These calculated values have been blurred a little, so none is exact.

With the approximate PBE0 functional, the (2-/4-) thermodynamic transition level above the valence band edge for a Si monovacancy neighboring a Hf dopant on a Si site (VSi–HfSi) in beta-silicon nitride (remark: the host may rearrange around Hf_Si–v_Si(-2); Hf_Si–v_Si(-4) may not be converged; Hf_Si–v_Si can rearrange into a lower defect) works out to about 3.19 eV.
System: Ru hopping between interstitial positions in bixbyite indium oxide (4+ charge state, unpaired electrons: 2) (remark: The lowest form's or the saddle's largest moves, in the smaller cell and then in HSE06, add up to over 0.8 Å, so HSE06's value is less sure); functional: approximate hybrid DFT (HSE06); E_mig for 3D diffusion: about 1.6 eV.
We report the approximate r2SCAN+rVV10 with HSE06 band edges ΔEc (PtTeSe relative to GaS) for PtTeSe on GaS as -1.08 eV.
According to approximate hybrid DFT (HSE06), the (2+/0) thermodynamic transition level above the valence band edge for a native O interstitial neighboring a native O interstitial (O_i–O_i) in monoclinic IGZO (InGaZnO4) (No. 10, ordered arrangement of the alloy atoms) equals 0.8 eV.
Note that the approximate hybrid DFT (HSE06) ΔEm ([1 0 0] direction) for In migration by the interstitial mechanism in HfZrO4 (Pc, ordered ferroelectric, charge +3) (remark: r2SCAN's barrier changed by +0.40 eV from the smaller supercell to the larger, so it may not be converged in the cell's size) is 2.44 eV.
Approximate hybrid DFT (HSE06) predicts the metastable (0/-) thermodynamic transition level below the conduction band edge for a vacancy of Zr next to interstitial H in ZrSiO4 (I41/amd) (remark: the host may rearrange around v_Zr–H_i(0)) to be about 5.6 eV.
For an O interstitial defect neighboring a Sb dopant on a Si site (O_i–Sb_Si) in zinc-blende Si0.5Ge0.5 (ordered arrangement of the alloy atoms), the E_bind (neutral defects, > 0 is attractive) at the approximate hybrid DFT (HSE06) level of theory is about 0.04 eV.
Approximate DFT (r2SCAN) puts the metastable (5+/4+) thermodynamic transition level above the valence band edge for a N dopant on an O site neighboring a N dopant on an O site (NO–NO) in anatase (titanium dioxide) (remark: a level of N_O–N_O may be missing) at 0.18 eV.
Question: For Be migration by the interstitial mechanism in CaF2 (Fm-3m, fluorite-type, charge +2), what is the E_mig for 3D diffusion in approximate hybrid DFT (HSE06)? Answer: about 1.38 eV.
This section concerns vacancy-assisted diffusion of substitutional Pd on Ni sites in fluorite-type nickel disilicide (remark: In r2SCAN the search met a form with two or more host atoms on other elements' sites, 2.0 eV under the path's top), whose highest solute-jump saddle-point energy Esp in approximate DFT (r2SCAN) is about 3.48 eV.
For a system consisting of BaO2 (110) deposited on Sr4As2O (110), the approximate r2SCAN+rVV10 with HSE06 band edges ΔEv (BaO2 relative to Sr4As2O) is -2.79 eV.
Note on an O interstitial defect neighboring a Ge dopant on a Si site (O_i–Ge_Si) in 4H-silicon carbide (No. 186): E_bind (Ge_Si^× + O_i^• ⇌ (Ge_Si-O_i)^•, > 0 is attractive) with approximate hybrid DFT (HSE06) is about -0.15 eV.
Applied to magnesium in aluminum at 850 K, approximate DFT (r2SCAN) gives the ΔE_seg (deepest site) as -0.72 eV.
With exchange and correlation described by approximate PBE0, the E_bind (C_O^•••• + Zn_In′ ⇌ (C_O-Zn_In)^•••, > 0 is attractive) for a Zn dopant on an In site neighboring a C dopant on an O site (ZnIn–CO) in cubic indium oxide (remark: the host may rearrange around C_O(+4)) is 2.53 eV.
The E_mig for 3D diffusion that approximate DFT (r2SCAN) assigns to Au hopping between interstitial positions in bixbyite indium oxide (1+ charge state) is about 0.7 eV.
